Surrogate-model predictions

sodium(110)/tantalum hemicarbide (0001) stack by surrogate r²SCAN+rVV10 (remark: this method has passed no lab check, and failed one on pairs that react) -> interfacial cleavage energy 1.43 J/m²
molybdenum monoboride (001) deposited on aluminum phosphide (110) by surrogate r²SCAN+rVV10 (remark: this method failed a lab check: work of separation) -> work of separation (WoS) 1.93 J/m²
ditungsten boride (101) deposited on CuAu(001) by surrogate r²SCAN+rVV10 -> work of separation (WoS) 4.6 J/m²
Pnma Cr3C(010) on P63/mmc CuS(0001) by surrogate r²SCAN+rVV10 -> work of separation (WoS) 4.08 J/m²
Ca(111) on RhSi(001) (FeSi structure) by surrogate r²SCAN+rVV10 (remark: this method has passed no lab check, and failed one on pairs that react) -> interfacial cleavage energy 2.57 J/m²
P6/mmm ZrB2(10-11) on P63/mmc WB2(0001) by surrogate r²SCAN+rVV10 -> work of separation (WoS) 4.77 J/m²
Nb3B2(100) deposited on yttrium orthosilicate (10-1) by surrogate r²SCAN+rVV10 (remark: this method failed a lab check: work of separation) -> work of separation (WoS) 1.89 J/m²
Bi2OS2(001) deposited on LiC(112) by surrogate r²SCAN+rVV10 -> work of separation (WoS) 0.6 J/m²
P-3m1 Ti2O(01-11) on C2/m Nb2Se(100) by surrogate r²SCAN+rVV10 -> work of separation (WoS) 2.42 J/m²
Fd-3m SrPd2(111) on P-62m Pd2Si(11-21) by surrogate r²SCAN+rVV10 -> work of separation (WoS) 2.38 J/m²
aluminum(111) deposited on Ti2InN(0001) by surrogate r²SCAN+rVV10 -> work of separation (WoS) 3.72 J/m²
potassium bromide (100) deposited on boron arsenide (100) by surrogate r²SCAN+rVV10 -> work of separation (WoS) 0.37 J/m²
I4/mcm TlInTe2(110) on P-3m1 MgBe2N2(10-11) by surrogate r²SCAN+rVV10 -> work of separation (WoS) 0.36 J/m²
CuPd(110)/titanium carbide (001) stack by surrogate r²SCAN+rVV10 (remark: this method has passed no lab check, and failed one on pairs that react) -> interfacial cleavage energy 2.67 J/m²
boron(10-11) deposited on tetragonal lead titanate (100) by surrogate r²SCAN+rVV10 -> work of separation (WoS) 2.36 J/m²
silica(001) [P41212] deposited on SrCaSn(100) by surrogate r²SCAN+rVV10 -> work of separation (WoS) 2.48 J/m²
Pmn21 Cu3AsS4(010) on I41/amd GdVO4(100) by surrogate r²SCAN+rVV10 -> work of separation (WoS) 0.72 J/m²
titanium ditelluride (0001) deposited on nickel nitride (0001) by surrogate r²SCAN+rVV10 -> work of separation (WoS) 1.71 J/m²
ErMg(100) deposited on LiZn(111) by surrogate r²SCAN+rVV10 -> work of separation (WoS) 1.72 J/m²
LaRu2(111) deposited on beryllium oxide (0001)A by surrogate r²SCAN+rVV10 (remark: this method failed a lab check: work of separation) -> work of separation (WoS) 2.19 J/m²
nickel diantimonide (010) deposited on scandium digermanide (010) by surrogate r²SCAN+rVV10 -> work of separation (WoS) 1.76 J/m²
silver(110) deposited on dititanium carbide (110) by surrogate r²SCAN+rVV10 -> work of separation (WoS) 3.41 J/m²
ditungsten boride (101) deposited on chrome carbide (001) by surrogate r²SCAN+rVV10 -> work of separation (WoS) 5.35 J/m²
Cu6Sn5(100) deposited on barium hexafluorostannate (01-12) by surrogate r²SCAN+rVV10 (remark: this method failed a lab check: work of separation) -> work of separation (WoS) 0.59 J/m²